# A fitted model's guesses for possibly hypothetical materials

| crystal | space group | system | method | remark | result |
|---|---|---|---|---|---|
| V2PPb3Se9 | P21 | - | ML-HSE06 | - | predicted electronic band gap 1.22 eV |
| SrVO3 deposited on Si(111) | - | - | ML-r2SCAN with HSE06 band edges | this method failed a lab check | electron injection barrier 0.50 eV |
| LiZr5Ru6 | Immm | (101) surface | ML-r²SCAN | - | work function φ 3.68 eV |
| ThAu2Cd | Fm-3m | - | ML-r²SCAN | - | predicted electronic band gap 0.00 eV |
| C6H6N4NiS2 | P212121 | - | ML-HSE06 | - | predicted electronic band gap 3.63 eV |
| Ho10Sn4C3 | I4/mmm | neutral Ho vacancy, Ho-rich conditions | ML-r²SCAN | - | ΔE_f 1.68 eV |
| La2Ru3RhGe4 | P-4m2 | - | ML-r²SCAN | - | ΔE_f -0.80 eV atom⁻¹ |
| MgScAs3 | Pna21 | P atom occupying an As lattice site, growth conditions most conducive to defect formation | ML-r2SCAN with HSE06 band edges | further charges may be stable | E_form (E_F at midgap) 0.10 eV |